Surrogate-model predictions for real and hypothetical materials

ML-DFT (r2SCAN) predicts that Ba1 Br1 Li2 Se3 Y1 [P2$_1$/m] has an estimated band-gap energy of 2.22 eV. ML-r2SCAN+rVV10 with HSE06 band edges gives CoSi(100) [P2$_1$3] on a ZnAl$_2$Te$_4$(100) [I$\bar{4}$] substrate (remark: this method failed a lab check) a φ$_{Bn}$ of 1.30 eV.